However they are worded, all statements below give machine-learned estimates of the named method's results, not calculations or measurements. Some random noise has been added.

Going by ML-HSE06, the pairing energy (positive means attraction) for neutral pair from neutral constituents for Zr on a lattice site complexed with B at an interstitial site (Zr_{Si}–B_{i}) in silicon (Si) should be 3.6 eV.
The ML-HSE06 binding energy (positive if they attract) (between neutral defects) for Mg-site Cd complexed with Hf at an interstitial site (Cd(Mg)–Hf(i)) in B1 magnesia is about 1.97 eV.
The ML-HSE06 data give the interstitial binding energy (relative to the existing neutral cluster and a distant neutral interstitial, positive if bound) for the dopant-decorated vacancy Be4V in diamond-cubic Ge with one palladium atom in an interstitial position attached as 2.20 eV.
For a system consisting of a nearest-neighbor Ba_{Si}–Fe_{Si} pair in diamond cubic Si (Fd-3m), the ML-HSE06 E_bind (positive = bound) for neutral defects is 1.62 eV.
Applied to Ni (111) in contact with AlN (10-10) (wurtzite structure) across an interface containing phosphorus at a coverage of 0.58 ML (remark: not checked against measurements), ML-r²SCAN gives the relaxed work of adhesion as 1.0 J/m2.
The ML-r²SCAN value of the minimum segregation energy (interface minus semiconductor interior, at the most favourable site) for a substitutional beryllium atom in the interfacial region of Mo3Ge (A15)/Si (110) (remark: an idealized interface) is -1.7 eV.
ML-HSE06 predicts the pairing energy (neutral pair from neutral constituents, positive = bound) for substitutional Br on the As site paired with an interstitial H atom in B3 AlAs to be about 1.5 eV.
For S on O's site next to interstitial Fe in tetragonal SrTiO3 (I4/mcm), we find the ML-HSE06 E_bind (energy cost of separating the pair) for neutral defects to be about 0.2 eV.
Within the ML-HSE06 approximation, the stepwise interstitial binding energy for diamond cubic Si (Fd-3m) containing a single molybdenum interstitial attached to the C2V complex (remark: all defects neutral) takes the value about 3.6 eV.
The table lists the ML-HSE06 binding energy of the complex for neutral pair from neutral constituents (isolated defects minus complex) for a complex of a C dopant on an O site and a Ca dopant on a Hf site in monoclinic hafnium dioxide (#14) as 1.8 eV.
The short answer is that the ML-HSE06 binding energy (positive if they attract) (between neutral defects) for a complex of Bi on the O site and P on the O site in ceria (CeO2) is about 1.3 eV.
